ML-r2SCAN meta-GGA gives Si₄AlS₄ (I4̄2m, No. 121) a daylight transmittance of a 10 nm film of 76.7 %.